Rough figures, taken from calculations and perturbed at random

## monoclinic HfO2 (P21/c), complex of Lu at a Hf site and a S atom occupying an O site
approximate HSE06 results
remark: a level of Lu_Hf–S_O may be missing
CBM-referenced depth of ε(+3/+1): 4.02 eV

## wurtzite GaN, Ge on Ga's site next to a vacancy of N
approximate HSE06 results
E_C − ε(+1/0): 0.84 eV

## α-Al2O3, Ge on Al's site next to Mg on Al's site
approximate HSE06 results
remark: some electrons of Ge_Al–Mg_Al(-3) may be the host's own
E_C − ε(-2/-3): -0.06 eV

## zinc-blende GaAs (F-43m), copper at a gallium site paired with a V_As vacancy
approximate HSE06 results
remark: the host may rearrange around Cu_Ga–v_As(-3)
transition level below conduction band (-1/-3): -0.23 eV

## 4H-SiC, Sc_Si-H_i complex
approximate HSE06 results
transition level below conduction band (0/-2): 0.38 eV

## HfZrO4 (Pc), Al on the Zr sublattice adjacent to a single W atom replacing Hf, an ordered alloy
approximate HSE06 results
transition level below conduction band (-2/-3): 0.6 eV